Properties predicted by machine learning for real and hypothetical materials (not calculations)

* LaOS(201) (Cmce) on top of AlGaN₂(010) (Pmc2₁) [wurtzite (10-10)]: ML-r²SCAN+rVV10 (remark: this method failed a lab check) work of interfacial separation 1.34 J m-2
* gallium arsenide/Al₀.₅Ga₀.₅As₀.₉₃₇₅Sb₀.₀₆₂₅ heterojunction, coherently strained to (001)-oriented AlAs: ML-HSE06 with spin–orbit coupling (remark: this method failed a lab check) valence band lineup (first layer measured from the second layer) 0.17 eV
* tetragonal Fe₅MnTa₆ (space group P4̄2₁m), (001) surface: ML-RPBE DFT (RPBE) adsorption energy for H* -0.71 eV
* monoclinic Cr₄Zr₂Si₃C₃ (space group C2/c): ML-r²SCAN formation energy -0.42 eV per atom
* monoclinic ordered Al₀.₂₅In₀.₃₇₅Ga₀.₃₇₅N (space group Cm): ML-r²SCAN CBM effective mass 0.179 m_0
* Zn0.1875Cd0.8125S/Al0.5625Ga0.4375Sb on GaAs(001): ML-HSE06 with spin–orbit coupling (remark: this method failed a lab check) conduction band lineup (second layer measured from the first layer) 0.56 eV
* tetragonal Ca₃Ge₇Te₄As₈ (space group I4̄2d), Al_Ge center, under the most favorable growth conditions for the defect: ML-r²SCAN with HSE06 band edges (remark: further charges may be stable) E_form (EF at midgap) 0.23 eV
* monoclinic C₉H₅N₃ (space group P2₁/c), S_N center: ML-HSE (remark: further charges may be stable) (+1/0) CTL above the VBM 1.19 eV
* melt-quenched amorphous silicon boron oxynitride (Si₀.₈B₀.₂O₀.₇₄₂N₀.₇₇₂): ML-r²SCAN+rVV10 (remark: a learned potential made the glass) mass density ρm 2.57 g/cm3
* melt-quenched amorphous Zr₀.₄₁Y₀.₃₄Si₀.₂₅Ox: ML-r²SCAN with HSE06's shift (remark: a learned potential made the glass; this method failed a lab check) estimated Tauc optical gap 5.45 eV
* thallium bismuth sulfide (101̄1) (R3̄m)/bismuth oxytelluride (103) (I4/mmm) junction: ML-r²SCAN+rVV10 with HSE06 band edges valence band lineup (film measured from the substrate) -0.05 eV
* cubic Al₄Zn₄Sr₃ (space group F4̄3m): ML-r²SCAN estimated band gap Eg 0.00 eV
* triclinic InCuGeP₃ (space group P1): ML-r²SCAN+rVV10 estimated band gap Eg 0.00 eV
* Hg₀.₂₅Zn₀.₇₅S₀.₅₆₂₅Se₀.₄₃₇₅/aluminum phosphide heterojunction, coherently strained to (001)-oriented AlAs₀.₂₅P₀.₇₅: ML-HSE06 with spin–orbit coupling (remark: this method failed a lab check) conduction band lineup (second layer measured from the first layer) 0.22 eV
* β-Ga₂O₃/β-(AlₓGa₁₋ₓ)₂O₃ (x = 0.625) heterojunction, coherently strained to (2̄01)-oriented β-Al₀.₅Ga₁.₅O₃: an ML model of a dielectric-dependent hybrid with spin–orbit coupling (remark: this method failed a lab check) valence band lineup (first layer measured from the second layer) 0.30 eV
* olivine-type SnMg₂Se₄, Snᵢ center: ML-r²SCAN with HSE06 band edges (remark: further charges may be stable) (0/-1) CTL above the VBM 2.01 eV
* amorphous Sc0.7Mg0.3O1.35 on InGaP2: ML-r²SCAN with hybrid band edges (remark: a learned potential made the glass; this method failed a lab check) CBO (insulator relative to the semiconductor) 1.94 eV
* monoclinic Al₃YLaGe₃ (space group Cm), (110) surface: ML-r²SCAN+rVV10 vacuum work function 3.84 eV
* triclinic Bi₅Al₅SbAs₄PS₆ (space group P1̄): ML-r²SCAN ε(0) 16.4
* hexagonal VNb₄N₆ (space group P6₃22): ML-r²SCAN bulk modulus K 274 GPa
* rhombohedral SrTl₂O₂ (space group R3̄m): ML-r²SCAN+rVV10 formation energy -1.67 eV per atom
* osmium(0001)/rutile-type iridium oxide (100): ML-r²SCAN+rVV10 (remark: this method failed a lab check) work of separation (WoS) 3.37 J m-2
* amorphous Si81S19 oxynitride with 37% N: ML-r²SCAN with HSE06's shift (remark: a learned potential made the glass; this method failed a lab check) estimated Tauc optical gap 5.02 eV
* aluminum arsenide/GaP₁₋ₓSbₓ (x = 0.375) heterojunction, coherently strained to (110)-oriented InP: ML-HSE06 with spin–orbit coupling (remark: this method failed a lab check) conduction band lineup (second layer measured from the first layer) -0.22 eV
* orthorhombic Sn₅Rh₄ (space group Fmmm), interstitial Sn diffusion, path: the easiest: ML-r²SCAN on a learned potential's paths E_mig 0.48 eV
* Na2FeAlGe4O12 (space group P1): ML-r²SCAN+U, with HSE06's ε∞ ε(0) 9.1
* HfRhP2 (space group P-3m1): ML-r²SCAN estimated band gap Eg 0.00 eV
* tetragonal Sc₃AgP₂Te₂ (space group P4̄m2): ML-HSE formation energy -1.22 eV per atom
* amorphous Se75Sr25 oxide: ML-r²SCAN+rVV10 (remark: a learned potential made the glass) mass density ρm 4.24 g/cm3
* AlAs₁₋ₓSbₓ (x = 0.5)/In₀.₆₂₅Ga₀.₃₇₅As₀.₆₈₇₅Sb₀.₃₁₂₅ heterojunction, coherently strained to (110)-oriented In₀.₈₁₂₅Ga₀.₁₈₇₅P: ML-HSE06 with spin–orbit coupling (remark: this method failed a lab check) conduction band lineup (second layer measured from the first layer) -0.51 eV
* tetragonal Sn₂Pu (space group I4₁/amd): ML-r²SCAN modulus of rigidity (G) 29.3 GPa
* rhodium in copper at 650 K: ML-r²SCAN free energy change per solute atom on segregation from the bulk to grain boundaries -0.13 eV